# A fitted model's guesses for materials that may not exist (not calculations)

[ML-HSEsol] Mg8Sn7CAs16 (space group I-4): ΔH_f = -0.27 eV atom⁻¹
[ML-r2SCAN+rVV10] La2RhCN2 (space group No. 71): ΔH_f = -1.05 eV atom⁻¹
[ML-HSE06 hybrid DFT] Ag4(SeO3)Se (space group No. 198): ΔH_f = -0.24 eV atom⁻¹
[ML-r2SCAN meta-GGA] Ti2Ta3Al3 (space group Cc): ΔH_f = -0.28 eV atom⁻¹
[ML-r2SCAN meta-GGA] LaPdIn (space group No. 189): ΔH_f = -0.88 eV atom⁻¹
[ML-r2SCAN+rVV10] LiPbYCl6 (space group No. 163): ΔH_f = -2.14 eV atom⁻¹
[ML-r2SCAN meta-GGA] Bi2AmO4Br (space group P4/mmm): ΔH_f = -1.96 eV atom⁻¹
[ML-r2SCAN meta-GGA] Y2Sn5 (space group Pmmn): ΔH_f = -0.54 eV atom⁻¹